tetragonal ZrNbTc (I4mm, tetragonal) was studied in ML-DFT-r2SCAN, where its plasma energy ħω_p (r2SCAN) equals 5.21 eV.
glassy 42.2SnO$_2$·28.1MgO·21.6SiO$_2$·8.1In$_2$O$_3$ was studied in ML-r²SCAN with HSE06's shift (remark: a learned potential made the glass; this method failed a lab check), where its estimated Tauc gap equals 3.17 eV.
Within ML-r²SCAN+rVV10, rhombohedral TiV$_3$Ir$_2$W$_{14}$Se$_{40}$ (R3m, rhombohedral) is found to have an estimated band-gap energy of 0.00 eV.
Within ML-DFT-r2SCAN, the (01-11) facet of RbK2BiV2O8 (P-3m1, no. 164) (from the bulk band edges) is found to have an IP of 5.37 eV.
Within ML-r²SCAN+rVV10 with HSE06 band edges, Pm-3m BaMoO3(100) on P6322 CaTa4O11(10-12) (remark: this method failed a lab check) is found to have an electron barrier height of 1.17 eV.
glassy Ge$_{37}$Sb$_{24}$Te$_{39}$ was studied in ML-r²SCAN+rVV10 (remark: a learned potential made the glass), where its elastic modulus equals 30.9 GPa.
Pnma NiGe(101) on P4/nmm LaOF(100) was studied in ML-r²SCAN+rVV10 (remark: this method failed a lab check), where its interfacial work of separation equals 0.96 J m⁻².
Within ML-DFT-HSE06, monoclinic La$_2$PtO$_5$ (C2/m, monoclinic) is found to have a static dielectric constant ε$_0$ of 14.8.